Estimated by a model fitted to DFT

estimated r2SCAN+rVV10 gives K3OI(100) on PbF2(111) a work of separation (WoS) of 1.06 J m⁻².

estimated r2SCAN+rVV10 predicts that P6/mmm ScB2(10-11) on Aea2 Si2CN4(100) (remark: this method failed a lab check: work of separation) has a work of separation (WoS) of 2.06 J m⁻².

estimated r2SCAN+rVV10 predicts that Mo(100) on MoC(10-10) has a work of separation (WoS) of 5.47 J m⁻².

estimated r2SCAN+rVV10 gives SrRuO3(010) on BaSrTi2O6(110) [perovskite (100)] (remark: this method failed a lab check: work of separation) a work of separation (WoS) of 2.97 J m⁻².